crystal	symmetry	system	functional	remark	result
CoIn3/silicon(110) interface, with As segregation	-	-	ML-r²SCAN with HSE06 band edges	this method failed a lab check	electron injection barrier 0.44 eV
AlNaSe2	I4/mcm	absolute temperature 300 K	ML-r²SCAN+rVV10	-	isotopically pure lattice thermal conductivity 1.69 W/m·K
Ba3P2	Ia-3	interstitial Ba	ML-HSE06 hybrid DFT	further charges may be stable	(0/+1) CTL above the VBM 1.60 eV
SeSn	Pnma	(001) slab, from the bulk band edges	ML-HSE06 hybrid DFT	-	valence band maximum below the vacuum level 4.82 eV
WIr3/zinc oxide (000-1) interface	-	-	ML-r2SCAN meta-GGA	-	interfacial energy per unit area (γ_int) 2.36 J/m^2
indium arsenide/InAlAs (12.5% In) heterojunction, strained to InP (001)	-	-	ML-HSE06 with spin–orbit coupling	this method failed a lab check	valence band offset Ev(InAs) − Ev(In0.125Al0.875As) 0.48 eV
Fe3La7	Pnma	(101) slab	ML-r²SCAN+rVV10	-	work function φ 2.78 eV
Ca2Ge4HfS3	Immm	-	ML-r2SCAN meta-GGA	-	G-modulus 38.3 GPa
GeN2Zr4	Cmcm	-	ML-r2SCAN meta-GGA	-	formation energy -1.41 eV atom⁻¹
InRbSb4	C2	temperature: 300	ML-r²SCAN+rVV10	-	Tr(κL)/3 of the isotopically pure material at room temperature (BTE, r2SCAN functional) 0.89 W/m·K
a-Si-Al-O-N (cation ratio Si:Al = 80:20, N/(N+O) = 0.4)	-	-	ML-r2SCAN meta-GGA	a learned potential made the glass	energy of formation (E_form) -2.11 eV atom⁻¹
amorphous SiO2/HfO2 interface modified by an oxide layer of 50 at.% Ce and 50 at.% Nb on a cation basis	-	-	ML-r2SCAN meta-GGA	a learned potential made the glass; this method failed a lab check; the HfO2 is largely crystalline	shift in threshold voltage -0.437 V
DyKMo2O8	Pbcn	-	ML-HSE06 hybrid DFT	4f levels left out	estimated band gap Eg 5.09 eV
Ca6S5Se	C2/m	absolute temperature 300 K	ML-r²SCAN+rVV10	-	isotopically pure lattice thermal conductivity 11.6 W/m·K
BaP3	C2/m	-	ML-r2SCAN meta-GGA	without LO-TO splitting	maximum zone-center phonon frequency (no LO-TO splitting) 455 cm^-1
Ca6I2Mg3O6Ta4	P1	-	ML-r2SCAN meta-GGA	without LO-TO splitting	maximum zone-center phonon frequency (no LO-TO splitting) 563 cm^-1